These calculated values have been blurred a little, so none is exact.

Approximate hybrid DFT (HSE06) | the copper interstitial at the interface between AlN and the GaN(0001) substrate (2.85×10¹⁴ cm⁻²) | partitioning energy (bulk AlN minus bulk GaN) | 0.79 eV
Our approximate r2SCAN+rVV10 with HSE06 band edges estimate of the band offset CBM(film) − CBM(substrate) for an Ag3PS4(110)/RbLuSe2(10-11) junction is about -1.22 eV.
For the GaTe/SnS2 vdW heterojunction (remark: this method failed a lab check: barrier for holes), the approximate r2SCAN+rVV10 with HSE06 band edges band offset VBM(bottom layer) − VBM(top layer) is -1.75 eV.
The approximate hybrid DFT (HSE06) result for the pairing energy (neutral pair from neutral constituents, isolated defects minus complex) of an interstitial H atom adjacent to a F-for-O substitution in sinoite (N2OSi2) (remark: the host may rearrange around F_O–H_i(0); the host may rearrange around F_O(0)) is about 3.8 eV.
For the HfS3/WSi2N4 vdW heterojunction, the band offset CBM(top layer) − CBM(bottom layer) expected from approximate r2SCAN+rVV10 with HSE06 band edges is about -1.74 eV.
The approximate DFT (r2SCAN) (+/-) charge transition level above the VBM for Li on Ga's site next to a vacancy of N in wurtzite GaN (P63mc) is about 0.65 eV.
When the GaAs/Ge(001) heterojunction with P replacing an interfacial Ge atom (0.78×10¹⁴ cm⁻²) is treated with approximate DFT (r2SCAN), the energy change on moving the impurity from bulk germanium to the interface is about -0.19 eV.
